Crystal & Space group & Method & Double refraction \\
\hline
triclinic La3(BO3)S3 & P-1 & ML-hybrid DFT (HSE06) & 0.053 \\
rhombohedral Li4Sn2Si3O12 & R-3c & ML-hybrid DFT (HSE06) & 0.019 \\
monoclinic Ca14ZrScP7O28 & C2/m & ML-HSE06, of the electrons alone, at long wavelengths & 0.070 \\
orthorhombic CuUO4 & Imma & ML-r²SCAN+U and HSE06 & 0.314 \\
cubic Li13As4N10Cl3 & Fm-3m & ML-hybrid DFT (HSE06) & 0.007 \\
MoO2Cl2 & Cc & ML-hybrid DFT (HSE06) & 0.194 \\
triclinic Na2GaSi2P5S2N6 & P-1 & ML-DFT (r2SCAN) & 0.216 \\
GeSe & Cmcm & ML-hybrid DFT (HSE06) & 1.485 \\